compound	symmetry	case	theory	remark	result
amorphous Mg35Si33Al32 oxide	-	-	ML-r2SCAN	a learned potential made the glass	predicted Eg including tail states 4.17 eV
MnMoO4	Pm-3n, #223	(210) facet, from the bulk band edges	ML-r2SCAN+U	-	E_vac − E_VBM 6.87 eV
Sr2Ca2GeTe2	Fdd2, #43	-	ML-r2SCAN+rVV10	-	predicted band gap 1.16 eV
GaI2	Pnna, #52	-	ML-HSE06	-	high-frequency relative permittivity 4.77
Te in Cu at 400 K	-	-	ML-r2SCAN	-	GB segregation free energy -0.97 eV
BaWO4	I41/a	Ni on W's site	ML-DD-RSH-CAM	further charges may be stable	(0/+1) charge transition level above the VBM 2.31 eV
Lu5Si3/Si(100) Schottky junction, with interfacial Hf	-	-	ML-r2SCAN with HSE06 band edges	this method failed a lab check	electron barrier height 0.18 eV
Ta-doped W at 900 K	-	-	ML-r2SCAN	-	GB segregation free energy -0.19 eV
Ba2YNi3O7	Pm, #6	-	ML-r2SCAN+U	-	plasma frequency ωp 1.48 eV
Al2O3/Ru3Mo interface, with 7 O/nm² at the interface	-	-	ML-r2SCAN	a learned potential made the glass; this method failed a lab check	effective workfunction Φ_eff 5.64 eV
Cd2ZnSe2S	Cmc2_1, #36	(100) facet	ML-r2SCAN+rVV10	-	specific surface energy 0.46 J/m²
C13H20O5	P21	(10-1) surface, from the bulk band edges	ML-r2SCAN	-	E_vac − E_VBM 5.82 eV
amorphous Sr58Pd33Ti9 oxide	-	-	ML-r2SCAN	a learned potential made the glass	ΔEf -2.33 eV per atom
Hf5ZrZn6	Cmmm, #65	-	ML-r2SCAN	-	ρ(300 K) 41.4 μΩ cm
Cd0.25Mg0.75S0.1875Se0.8125/CdS0.6875Te0.3125 on InP(110)	-	-	ML-HSE06 + SOC	this method failed a lab check	conduction band step from Cd0.25Mg0.75S0.1875Se0.8125 to CdS0.6875Te0.3125 -0.70 eV
I-42m Cu2ZnGeSe4(001) on Pm-3m NiAl(111)	-	-	ML-r2SCAN+rVV10	this method failed a lab check	separation work 1.98 J/m²